These calculated values have been blurred a little, so none is exact

1. w-AlN, carbon atom occupying a nitrogen lattice site adjacent to an aluminum monovacancy: approximate HSE (remark: C_N–v_Al(+4) can rearrange into a lower defect; C_N–v_Al(+4) may not be converged; C_N–v_Al(+3) can rearrange into a lower defect; C_N–v_Al(+3) may not be converged; C_N–v_Al can rearrange into a lower defect) (+4/+3) thermodynamic transition level above the valence band edge 0.88 eV
2. h-BN, carbon atom occupying a boron lattice site adjacent to a carbon atom occupying a boron lattice site: approximate HSE complex binding energy (positive = bound) for E_F at the VBM -1.46 eV
3. o-HfO2 in Pca2_1, #29, carbon atom occupying an oxygen lattice site adjacent to a zirconium atom occupying a hafnium lattice site: approximate HSE (+1/-2) thermodynamic transition level below the conduction band edge 3.15 eV
4. wurtzite GaN in P63mc, Cd on Ga's site next to F on N's site: approximate HSE complex binding energy (positive = bound) for E_F at the CBM 0.95 eV
5. diamond-cubic Ge, substitutional boron atom adjacent to a substitutional silicon atom: approximate HSE complex binding energy (positive = bound) for neutral defects -0.32 eV
6. α-quartz SiO2, nitrogen atom occupying an oxygen lattice site adjacent to a sulfur atom occupying an oxygen lattice site: approximate HSE (remark: the host may rearrange around N_O–S_O(+2)) complex binding energy (positive = bound) for N_O⁺¹ + S_O⁺¹ -> (N_O-S_O)⁺² 1.61 eV
7. HfSiO4 in I41/amd, Si on Hf's site next to a vacancy of Hf: approximate HSE (remark: the host may rearrange around Si_Hf–v_Hf(+1)) (+1/0) thermodynamic transition level above the valence band edge 1.24 eV
8. zinc-blende ZnS in F-43m, #216, cobalt diffusing interstitially, charge state +1, unpaired electrons: 2: approximate HSE 3D migration barrier 0.63 eV
9. bixbyite In2O3 in Ia-3, #206, gallium atom occupying an indium lattice site adjacent to an oxygen interstitial: approximate HSE complex binding energy (positive = bound) for Ga_In⁰ + O_i⁰ -> (Ga_In-O_i)⁰ 0.36 eV
10. monoclinic ZrO2 in P2_1/c, #14, nitrogen atom occupying an oxygen lattice site adjacent to a nitrogen atom occupying an oxygen lattice site: approximate HSE complex binding energy (positive = bound) for neutral defects 1.74 eV
11. c-Si, substitutional platinum atom adjacent to a substitutional zinc atom: approximate HSE complex binding energy (positive = bound) for Pt_Si⁺¹ + Zn_Si⁻¹ -> (Pt_Si-Zn_Si)⁰ 1.84 eV
12. zircon-type ZrSiO4, fluorine atom occupying an oxygen lattice site adjacent to a hydrogen interstitial: approximate HSE complex binding energy (positive = bound) for F_O⁰ + H_i⁻¹ -> (F_O-H_i)⁻¹ 0.96 eV
13. 4H-SiC in P63mc, As on Si's site next to N on C's site: approximate HSE complex binding energy (positive = bound) for neutral defects 1.92 eV
14. zinc-blende CdTe in F-43m, #216, copper diffusing interstitially, charge state +1: approximate r²SCAN 3D migration barrier 0.8 eV
15. cubic Sc2O3 in Ia-3, Al on Sc's site next to Mg on Sc's site: approximate HSE complex binding energy (positive = bound) for Al_Sc⁰ + Mg_Sc⁰ -> (Al_Sc-Mg_Sc)⁰ -0.14 eV
16. HfZrO4 in Pc, #7, aluminum atom occupying a zirconium lattice site adjacent to an aluminum atom occupying a zirconium lattice site, an ordered alloy: approximate HSE complex binding energy (positive = bound) for Al_Zr⁻¹ + Al_Zr⁻¹ -> (Al_Zr-Al_Zr)⁻² 0.53 eV